Estimated by a model fitted to DFT

Calculations on R-3c LaAlO₃(11-20) with a P4₂/n Hf₃Ge(110) overlayer with ML-r2SCAN+rVV10 (remark: this method failed a lab check: work of separation) yield a work of separation of 2.3 J/m².

With ML-r2SCAN+rVV10, we obtain for Fm-3m Co₂MnSi(110) with a P-6m2 LiPd(10-11) overlayer a work of separation of 2.91 J/m².

With ML-r2SCAN+rVV10, we obtain for Fm-3m Mg₂Ge(111) with a P-4m2 Si₃Ge(110) [diamond structure (100)] overlayer a work of separation of 1.54 J/m².

Calculations on P-3m1 MgBr₂(0001) with a P4₃2₁2 Cu₂S(102) overlayer with ML-r2SCAN+rVV10 yield a work of separation of 0.23 J/m².

With ML-r2SCAN+rVV10, we obtain for I-42d AgAlS₂(101) with a Cmcm NiB(111) overlayer (remark: this method failed a lab check: work of separation) a work of separation of 1.13 J/m².

Calculations on Fm-3m MgO(100) with a P-3m1 MgBe₂N₂(10-11) overlayer with ML-r2SCAN+rVV10 yield a work of separation of 1.71 J/m².

Calculations on I4/mmm Sr₃Ti₂O₇(001) with a Fm-3m HgF₂(111) overlayer with ML-r2SCAN+rVV10 yield a work of separation of 0.95 J/m².

With ML-r2SCAN+rVV10, we obtain for Pnma YCrO₃(100) with a P6₃/mmc Ti₂AlC(0001) overlayer (remark: this method failed a lab check: work of separation) a work of separation of 3.76 J/m².

With ML-r2SCAN+rVV10, we obtain for Cmcm TaB(010) with an I4/mcm W₅Si₃(100) overlayer a work of separation of 3.52 J/m².

With ML-r2SCAN+rVV10, we obtain for I-42d SiO2(101) on Pnma TlAgTe(001) a work of separation of 1.78 J/m².

With ML-r2SCAN+rVV10, we obtain for Fm-3m Pb(100) with a P-6m2 MoP(10-10) overlayer a work of separation of 1.28 J/m².

Calculations on Im-3m V(110) with an I4/mcm Cr₅B₃(101) overlayer with ML-r2SCAN+rVV10 yield a work of separation of 5.92 J/m².